Machine-learning estimates, not calculations

ML-predicted r²SCAN+rVV10 predicts that TaS₃(101̄) [P2₁/m]/ZrB₂(112̄0) [P6/mmm] has a work per unit area to separate the interface into two free surfaces of 1.2 J/m².
ML-predicted r²SCAN+rVV10 gives MgB₂(101̄0) [P6/mmm]/Mo₂B(211) [I4/mcm] a work per unit area to separate the interface into two free surfaces of 5.2 J/m².
ML-predicted r²SCAN+rVV10 gives TbZn(110) [Pm3̄m]/CdS(110) [F4̄3m] (remark: this method failed a lab check: work of separation) a work per unit area to separate the interface into two free surfaces of 1.8 J/m².
ML-predicted r²SCAN+rVV10 gives P63/mmc Mo2GaC(0001) on I-42d AgAlSe2(103) (remark: this method failed a lab check: work of separation) a work per unit area to separate the interface into two free surfaces of 2.6 J/m².
ML-predicted r²SCAN+rVV10 gives SrMg₂As₂(0001) [P3̄m1]/NaF(100) [Fm3̄m] a work per unit area to separate the interface into two free surfaces of 0.5 J/m².
ML-predicted r²SCAN+rVV10 predicts that CuAu(110) [P4/mmm]/ZnSe(110) [F4̄3m] (remark: this method failed a lab check: work of separation) has a work per unit area to separate the interface into two free surfaces of 1 J/m².
ML-predicted r²SCAN+rVV10 predicts that P42/mnm RuO2(101) on Pnma AlO2H(100) (remark: this method failed a lab check: work of separation) has a work per unit area to separate the interface into two free surfaces of 2.2 J/m².
ML-predicted r²SCAN+rVV10 predicts that Rh(001) on NbC(110) (rock salt structure) (remark: this method has passed no lab check, and failed one on pairs that react) has a reversible work per unit area to separate the interface into two free surfaces of 5.1 J/m².
ML-predicted r²SCAN+rVV10 predicts that LiI(100) [Fm3̄m]/Si(110) [Fd3̄m] has a work per unit area to separate the interface into two free surfaces of 0.3 J/m².
ML-predicted r²SCAN+rVV10 predicts that P-6m2 TaN(10-11) on Cmcm ZrSi2(010) has a work per unit area to separate the interface into two free surfaces of 4.3 J/m².
ML-predicted r²SCAN+rVV10 gives the CrB-type VB(101)/Li(110) interface (remark: this method has passed no lab check, and failed one on pairs that react) a reversible work per unit area to separate the interface into two free surfaces of 2.3 J/m².
ML-predicted r²SCAN+rVV10 predicts that Fm-3m Au(100) on Pm-3m LaPd3(100) has a work per unit area to separate the interface into two free surfaces of 3.4 J/m².